Estimates from a network trained on simulations for possibly hypothetical materials (not simulated directly):

We ran ML-r²SCAN on BaMgNb5O9 (Amm2) and found that its G is 104 GPa.